Machine-learning estimates, not calculations

orthorhombic CaAg(001)/SiO$_{2}$(100) [P4$_{1}$2$_{1}$2]
functional: ML-r²SCAN+rVV10
remark: this method failed a lab check: work of separation
interface separation energy: 2.6 J m-2

tetragonal Ta$_{2}$Ni(110)/hexagonal WS$_{2}$(0001)
functional: ML-r²SCAN+rVV10
remark: this method failed a lab check: work of separation
interface separation energy: 1.6 J m-2

hexagonal Ho(10$\bar{1}$1)/cubic VN(100)
functional: ML-r²SCAN+rVV10
interface separation energy: 2.7 J m-2

CuPd(110) coating on LiGaO$_{2}$(010) (β-NaFeO2 type)
functional: ML-r²SCAN+rVV10
remark: this method failed a lab check: a work of adhesion's change between two substrates
work of interfacial separation per unit area: 1.4 J m-2